Pb2WO4(010) in Pbca, No. 61, from the bulk band edges by ML-r²SCAN+U -> ionization energy 3.90 eV
Y7BO12(110) in P-1, No. 2, from the bulk band edges by ML-DFT (r2SCAN) -> ionization energy 5.54 eV
MnTaBr6(101) in I4/mmm, No. 139, from the bulk band edges by ML-DFT (r2SCAN) -> ionization energy 5.60 eV
Al2Si4O11(001) in P-1, No. 2, from the bulk band edges by ML-hybrid DFT (HSE06) -> ionization energy 8.00 eV
NiNb2O6 in Pbcn, (111) surface, from the bulk band edges by ML-DFT (r2SCAN) -> ionization energy 7.20 eV
SrMn2Sb2(20-21) in P-3m1, No. 164, from the bulk band edges by ML-r²SCAN+rVV10 -> ionization energy 3.81 eV
SrO3(010) in Aea2, No. 41, from the bulk band edges by ML-DFT (r2SCAN) -> ionization energy 4.88 eV
Ba4Sr3Dy8MgSe15O5(201) in C2/m, No. 12, from the bulk band edges by ML-hybrid DFT (HSE06) (remark: 4f levels left out) -> ionization energy 5.60 eV
Ra6Gd4Mg3Mo11O48 in P-1, (214) surface, from the bulk band edges by ML-hybrid DFT (HSE06) -> ionization energy 8.03 eV
Sr3Y2O6(001) in I4/mmm, No. 139, from the bulk band edges by ML-hybrid DFT (HSE06) -> ionization energy 5.30 eV
ZnMo2O7(110) in Pa-3, No. 205, from the bulk band edges by ML-hybrid DFT (HSE06) -> ionization energy 10.34 eV
MgB50C2(101) in P-42m, No. 111, from the bulk band edges by ML-hybrid DFT (HSE06) -> ionization energy 5.66 eV